Within ML-r²SCAN+U, zinc nickel palladium oxide (ZnNiPdO4) in Imma is found to have a m_h* of 2.1 m0. cadmium niobium oxide (CdNb2O6) in Pbcn was studied in ML-DFT (r2SCAN), where its orientation-averaged linear expansion coefficient α(300 K) equals 6 ppm/K.